Estimated by a model fitted to DFT

monoclinic YTaO₄(001) on rhombohedral NaRhO₂(0001)
functional: estimated r2SCAN+rVV10
separation work: 0.81 J/m2

cubic Co₂FeAl(110) on hexagonal BeO(10-10)
functional: estimated r2SCAN+rVV10
remark: this method failed a lab check: work of separation
separation work: 0.82 J/m2

monoclinic CoGe(001) on tetragonal AlInAs₂(001) [zincblende (100)]
functional: estimated r2SCAN+rVV10
remark: this method failed a lab check: work of separation
separation work: 2.01 J/m2

hexagonal WC(10-10) on orthorhombic PtGeSe(010)
functional: estimated r2SCAN+rVV10
remark: this method failed a lab check: work of separation
separation work: 1.25 J/m2

cubic ScPt₃(100) on cubic NaI(100)
functional: estimated r2SCAN+rVV10
remark: this method failed a lab check: work of separation
separation work: 0.81 J/m2

cubic TaN(100) on trigonal IrGe₄(0001)
functional: estimated r2SCAN+rVV10
separation work: 2.1 J/m2

orthorhombic Na₃AgO₂(001) on tetragonal Cu₂ZnSnS₄(100)
functional: estimated r2SCAN+rVV10
separation work: 0.66 J/m2

rhombohedral KDyS₂(0001) on hexagonal BaAgP(0001)
functional: estimated r2SCAN+rVV10
separation work: 1.01 J/m2

rhombohedral MgB₉N(0001) on hexagonal AgCoO₂(0001)
functional: estimated r2SCAN+rVV10
separation work: 2.35 J/m2

Pm-3m LaMg(100) on P6/mmm SrPd5(0001)
functional: estimated r2SCAN+rVV10
separation work: 3.85 J/m2

cubic Ir₂P(110) on tetragonal NiF₂(100)
functional: estimated r2SCAN+rVV10
remark: this method failed a lab check: work of separation
separation work: 0.62 J/m2

cubic Mo(110) on monoclinic ZnSiO₃(110)
functional: estimated r2SCAN+rVV10
remark: this method failed a lab check: work of separation
separation work: 1.99 J/m2